Surrogate-model predictions

With ML-estimated r2SCAN+rVV10, we obtain for hexagonal La(0001) on CsICl2(10-11) (remark: this method failed a lab check: work of separation) a work of separation W_sep of 2.64 J/m². Calculations on a Be(0001) coating on SnO(001) (litharge structure) with ML-estimated r2SCAN+rVV10 (remark: this method failed a lab check: a work of adhesion's change between two substrates) yield a work of separation W_sep of 0.53 J/m². With ML-estimated r2SCAN+rVV10, we obtain for Ag(111) on Gd2BiO2(103) a work of separation W_sep of 1.14 J/m². With ML-estimated r2SCAN+rVV10, we obtain for Sb(0001) on Ca2PI(0001) (remark: this method failed a lab check: work of separation) a work of separation W_sep of 0.19 J/m². Calculations on CdTe(111)B on CaMgC2O6(10-14) with ML-estimated r2SCAN+rVV10 yield a work of separation W_sep of 0.41 J/m². Calculations on TaO2(100) on AuSn4(001) with ML-estimated r2SCAN+rVV10 yield a work of separation W_sep of 0.41 J/m². Calculations on Sb2TeSe2(0001) on BaMoO4(112) with ML-estimated r2SCAN+rVV10 yield a work of separation W_sep of 0.31 J/m². With ML-estimated r2SCAN+rVV10, we obtain for NiGe(011) on KErTe2(10-11) (remark: this method failed a lab check: work of separation) a work of separation W_sep of 0.69 J/m². Calculations on monoclinic MoO2(100) on BaMg2Bi2(0001) with ML-estimated r2SCAN+rVV10 (remark: this method failed a lab check: work of separation) yield a work of separation W_sep of 1.07 J/m². With ML-estimated r2SCAN+rVV10, we obtain for Cu(001) on Si-ended CoSi(111) (FeSi structure) (remark: this method has passed no lab check, and failed one on pairs that react) a work of separation W_sep of 3.31 J/m². With ML-estimated r2SCAN+rVV10, we obtain for HfN(100) on Bi(0001) a work of separation W_sep of 0.97 J/m². Calculations on Nb5Se4(100) on Ca3PN(100) with ML-estimated r2SCAN+rVV10 (remark: this method failed a lab check: work of separation) yield a work of separation W_sep of 0.91 J/m². With ML-estimated r2SCAN+rVV10, we obtain for CoAl(100) on ScRh3(100) a work of separation W_sep of 6.2 J/m². Calculations on Zr2InN(0001) on Y2BiO2(101) with ML-estimated r2SCAN+rVV10 yield a work of separation W_sep of 2.41 J/m². With ML-estimated r2SCAN+rVV10, we obtain for Ir(110) on GdGaO3(100) (remark: this method failed a lab check: work of separation) a work of separation W_sep of 2.45 J/m². With ML-estimated r2SCAN+rVV10, we obtain for Mg(0001) on BaWO4(101) (scheelite structure) (remark: this method failed a lab check: a work of adhesion's change between two substrates) a work of separation W_sep of 0.4 J/m². Calculations on PdAs2(110) on Ag3PO4(110) with ML-estimated r2SCAN+rVV10 (remark: this method failed a lab check: work of separation) yield a work of separation W_sep of 1.27 J/m². Calculations on a Rh(111) coating on CaMoO4(001) (scheelite structure) with ML-estimated r2SCAN+rVV10 (remark: this method failed a lab check: a work of adhesion's change between two substrates) yield a work of separation W_sep of 1 J/m². Calculations on a Sr(111) coating on NiSi2(110) (fluorite structure) with ML-estimated r2SCAN+rVV10 (remark: this method has passed no lab check, and failed one on pairs that react) yield a work of separation W_sep of 2.07 J/m². With ML-estimated r2SCAN+rVV10, we obtain for Pt2Si3(0001) on ZrRu(110) a work of separation W_sep of 4.01 J/m². Calculations on Fm-3m Al(100) on Cmcm ScSi(010) with ML-estimated r2SCAN+rVV10 yield a work of separation W_sep of 1.85 J/m². With ML-estimated r2SCAN+rVV10, we obtain for IrO2(110) on InGaSb2(001) [zincblende (100)] (remark: this method failed a lab check: work of separation) a work of separation W_sep of 1.77 J/m². Calculations on P6222 NbSi2(10-10) on Pm-3m AuZn(100) with ML-estimated r2SCAN+rVV10 yield a work of separation W_sep of 2.71 J/m². With ML-estimated r2SCAN+rVV10, we obtain for V2C(110) on FeRh(110) a work of separation W_sep of 4.02 J/m².